Estimated by a model fitted to DFT

Sn(101)/V₆Si₅(011); ML-estimated r²SCAN+rVV10; W_sep 2.06 J/m2
AgInSe₂(101)/CuInO₂(011̄2); ML-estimated r²SCAN+rVV10; W_sep 0.66 J/m2
NdScO₃(001)/rhombohedral BaTiO₃(112̄0); ML-estimated r²SCAN+rVV10; W_sep 2.85 J/m2
Nb(110)/NbGa₃(101); ML-estimated r²SCAN+rVV10; W_sep 3.67 J/m2